Neural-network predictions (not first-principles results).

Calculations on YNaCs<sub>2</sub>Sb<sub>2</sub> (P3m1) with ML-r2SCAN+rVV10 yield a hole mass of 0.8 m₀.
Calculations on Ca7HfSn16O32 (Cm) with ML-r2SCAN yield a G-modulus of 37 GPa.
With ML-r2SCAN, we obtain for In<sub>5</sub>AgS<sub>8</sub> (P-42m) (temperature: 300) an isotope-pure κ<sub>ph</sub> at T = 300 K, averaged over directions (BTE, r2SCAN) of 2.2 W m⁻¹ K⁻¹.
Calculations on RuSc on an a-SiO<sub>2</sub> substrate with ML-r2SCAN (remark: a learned potential made the glass; this method failed a lab check) yield an effective work function of 3.5 eV.